Estimates, from a fitted model

Specification: ML-estimated E_g of GaSb₀.₉₄P₀.₀₆, 0.9 eV
The standard ML-estimated band gap of WS₁.₀₈Se₀.₉₂ is 1.84 eV.